Estimates, from a fitted model

Columns: ML-estimated shear modulus [GPa]; ML-estimated incompressibility [GPa]; ML-estimated volume per atom [Å³]; ML-estimated linear thermal expansivity [10⁻⁶ K⁻¹]
Si2Hg3Te2Cl10: 6.6, 14.5, 30, 27.9
Yb0.08Pb0.92Se: 25.5, 53, 29, 18.9
Ni4Sb2.76Sn9.24: 38.7, 85, 22, 14.4
BaNa4SO6: 26.0, 51, 14.1, 24.0
Ba2Cu3Sb3As5: 29.2, 57, 24, 14.1
Zn2SeO4: 22.6, 53, 13.7, 14.4
KCaF3: 28.1, 50, 16.8, 21.5
SrP4O11: 28.4, 51, 13.1, 15.7
H0.06F0.94: 3.87, 5.5, 14.3, 38.8
V0.2Ir0.8: 200, 310, 13.9, 7.0
Mg3CdF8: 44.7, 94, 11.5, 12.2
ErAsS4: 19.8, 42.7, 23, 11.4
Se0.04S0.96: 6.2, 10.0, 26, 31.1
Ga0.1B0.9N (space group P63/mmc): 85, 86, 9.6, 8.2
GdB2Te2: 33.1, 53, 21, 11.2
BaRbF3: 17.4, 38.0, 22, 22.9
Fe0.9In0.1 (space group #229): 64, 132, 12.9, 11.8
CaCd5O6: 51, 136, 13.2, 13.9
Co0.78Ge0.22: 64, 184, 11.4, 13.1
Si2GeSn: 45.8, 75, 24, 4.9
elemental fluorine: 3.52, 4.01, 15.2, 44.1
In0.03Au0.97: 26.0, 167, 17.0, 15.9
AuClF6: 7.0, 12.5, 15.8, 33.5
Ho2Ga11FeCo2Pt: 53, 110, 16.2, 14.6
Sm(FeP)2: 74, 100, 14.9, 13.4
ScPb2I7: 7.1, 13.7, 41, 24.2
CdGa: 13.1, 55, 20, 28.3
Mg2Si0.44Sn0.44Ge0.11Bi0.01: 39.7, 48.6, 23, 14.5
VNb2 (space group #227): 38.9, 177, 16.7, 7.6
Ti2SiSn: 64, 119, 17.5, 10.3
Mg12Zn17O29: 49.1, 130, 11.8, 5.3
As7Cu9Mn3Tb2: 38.7, 89, 15.8, 16.6